Surrogate-model predictions

Task: estimate the ML-r2SCAN+rVV10 result for YZn (100) (Pm-3m) grown on Nb3Au (110) (Pm-3n).
Answer: work of separation 3.57 J/m²

Task: estimate the ML-r2SCAN+rVV10 result for Fm-3m HoS(100) on I4/mcm Ir3Si(110).
Answer: work of separation 3.04 J/m²

Task: estimate the ML-r2SCAN+rVV10 result for P4/mmm TiAlN2(001) [rock salt (100)] on Cmcm Pd3S(110).
Answer: work of separation 2.58 J/m²

Q: What does ML-r2SCAN+rVV10 give for Pnma HfSi(001) on Fm-3m Pt(110)?
A: The work of separation is 5.03 J/m².

Q: What does ML-r2SCAN+rVV10 give for platinum diselenide (0001) (P-3m1) grown on niobium ditelluride (20-1) (C2/m)?
A: The work of separation is 0.41 J/m².

Task: estimate the ML-r2SCAN+rVV10 result for Y3Ge4 (001) (Cmcm) grown on zirconium disilicide (001) (Cmcm).
Answer: work of separation 1.8 J/m²

Task: estimate the ML-r2SCAN+rVV10 result for nickel monosilicide (001) (Pnma) grown on PmPo (100) (Fm-3m).
Answer: work of separation 1.67 J/m²

Task: estimate the ML-r2SCAN+rVV10 result for pentamolybdenum trisilicide (110) (I4/mcm) grown on YZn (110) (Pm-3m).
Answer: work of separation 3.14 J/m²